formula; symmetry; case; theory; result
K2TlSbI6; R3; -; ML-HSE06; estimated minimum vertical band gap in the presence of SOC 1.5 eV
Ra₅ZrSn₄O₁₅; P4/mmm; -; ML-r2SCAN + SOC; valence-band spin splitting Δ_v 0.0 meV
K₂Cu₃Se₄; Ibam; -; ML-r2SCAN+rVV10; speed of sound (longitudinal) 3.3 km/s
Y₂HfPtSi₄; R3̄m; -; ML-r2SCAN; ħω_p (intraband, unscreened) 3.0 eV
CaNiPtO₄; Imma; T = 300 K; ML-r2SCAN; cutoff frequency for 50% of the phonon heat transport 58 cm⁻¹
SrRhPtSn₂; I4̄m2; -; ML-r2SCAN; crystal binding energy relative to isolated atoms 4.6 eV per atom
K₂LiInCl₆; P3̄m1; -; ML-r2SCAN + SOC; electronic band gap at the r2SCAN+SOC level 4.0 eV
LaPdGa₂; Cmcm; -; ML-r2SCAN; speed of sound (longitudinal) 4.1 km/s